ML-HSE06 with spin–orbit coupling gives AlAs0.1875Sb0.8125/In0.3125Al0.375Ga0.3125As0.6875Sb0.3125 on GaSb(001) (remark: this method failed a lab check) a conduction band lineup (second layer measured from the first layer) of -0.7 eV.
ML-HSE06 with spin–orbit coupling predicts that the In0.75Ga0.25As0.1875P0.8125/GaPSb (87.5% Sb) heterojunction on a (001) InAs substrate (remark: this method failed a lab check) has a conduction band lineup (second layer measured from the first layer) of 0.4 eV.
ML-HSE06 with spin–orbit coupling predicts that the InGaAs (62.5% In)/AlAs heterojunction on a (001) GaAs substrate (remark: this method failed a lab check) has a conduction band lineup (second layer measured from the first layer) of 0.6 eV.
ML-HSE06 with spin–orbit coupling gives the AlAsSb (43.75% Sb)/In0.375Al0.5Ga0.125As heterojunction on a (001) In0.3125Al0.375Ga0.3125As0.6875Sb0.3125 substrate (remark: this method failed a lab check) a conduction band lineup (second layer measured from the first layer) of -0.4 eV.
ML-HSE06 with spin–orbit coupling gives the SiGe (53.125% Ge)/Ge heterojunction on a (001) Si0.15625Ge0.84375 substrate (remark: this method failed a lab check) a conduction band lineup (second layer measured from the first layer) of 0.3 eV.
ML-HSE06 with spin–orbit coupling predicts that the In0.8125Al0.1875As0.5P0.5/In0.25Al0.75As0.375Sb0.625 heterojunction on a (110) InP substrate (remark: this method failed a lab check) has a conduction band lineup (second layer measured from the first layer) of 0.5 eV.
ML-HSE06 with spin–orbit coupling gives the In0.75Al0.25As0.3125P0.125Sb0.5625/InSb heterojunction on a (110) MgSe0.1875Te0.8125 substrate (remark: this method failed a lab check) a conduction band lineup (second layer measured from the first layer) of 0.3 eV.
ML-HSE06 with spin–orbit coupling predicts that the SiGe (68.75% Ge)/Ge heterojunction on a (001) GaAs substrate (remark: this method failed a lab check) has a conduction band lineup (second layer measured from the first layer) of 0.1 eV.
ML-HSE06 with spin–orbit coupling predicts that In0.1875Ga0.8125As0.625Sb0.375/In0.9375Ga0.0625As0.5P0.5 on GaSb(001) (remark: this method failed a lab check) has a conduction band lineup (second layer measured from the first layer) of -0.1 eV.
ML-HSE06 with spin–orbit coupling predicts that the CdSe/InAsP (31.25% P) heterojunction on a (001) InAs substrate (remark: this method failed a lab check) has a conduction band lineup (second layer measured from the first layer) of -0.1 eV.
ML-HSE06 with spin–orbit coupling predicts that the In0.375Ga0.625As0.8125Sb0.1875/GaAsSb (12.5% Sb) heterojunction on a (001) InP substrate (remark: this method failed a lab check) has a conduction band lineup (second layer measured from the first layer) of 0.1 eV.
ML-HSE06 with spin–orbit coupling gives Zn0.5625Cd0.4375Se/GaAs0.75Sb0.25 on GaAs(001) (remark: this method failed a lab check) a conduction band lineup (second layer measured from the first layer) of 0.3 eV.